Estimated by a model fitted to DFT

{"compound": "BaPd(010) (Cmcm)/Pt₅Se₄(001) (P2₁/c) stack", "method": "estimated r2SCAN+rVV10", "work of separation W_sep [J m-2]": 1.49}